A fitted model's guesses for materials that may not exist (not simulated directly)

Task: estimate the ML-r2SCAN with HSE06 band edges result for the HfRh3–GaN(000-1) interface (remark: this method failed a lab check).
Answer: ΦBn 1.22 eV

Task: estimate the ML-HSE06 result for Si-Mg-La-B-O glass (cation ratio Si:Mg:La:B = 56:31:7:6) (remark: a learned potential made the glass).
Answer: predicted electronic band gap taking tail states into account 5.57 eV

Q: What does ML-r2SCAN give for trigonal Li2NiS2 (lithium nickel sulfide) (P-3m1, no. 164)?
A: The elastic shear modulus is 40.0 GPa.

Task: estimate the ML-r2SCAN+rVV10 with HSE06 band edges result for the Pa-3 RuTe2(110)/Pm-3m BaSnO3(100) heterointerface, fit 2.
Answer: barrier height for holes going from RuTe2 to BaSnO3 1.35 eV

Task: estimate the ML-r2SCAN+rVV10 result for the (100) surface of Ca3GeO (Pnma).
Answer: IP 1.91 eV

Task: estimate the ML-r2SCAN result for orthorhombic Ru-Ga compound Ru2Ga3 (Amm2, no. 38).
Answer: bulk modulus K 182 GPa

Q: What does ML-r2SCAN give for orthorhombic AcAlO3 (actinium aluminum oxide) (Pnma, no. 62)?
A: The E_f is -3.60 eV/atom.

Task: estimate the ML-r2SCAN with HSE06 band edges result for the LaGa2–diamond(100) interface (remark: this method failed a lab check).
Answer: ΦBn 4.24 eV